Estimates, from a fitted model

Likewise, Pr2.9Tb0.1GaN0.924O0.14 possesses an ML-estimated highest phonon frequency of 370 cm^-1.
Summary
SrSiAs2
ML-estimated highest optical mode frequency: 54 meV
Students should remember that Ni(SH)2 has an ML-estimated highest phonon frequency of 73.5 THz.
The ML-estimated highest phonon frequency characteristic of Na2P3 is 434 cm⁻¹.
Using AsFeSe3? Its ML-estimated highest optical phonon frequency is 322 cm^-1.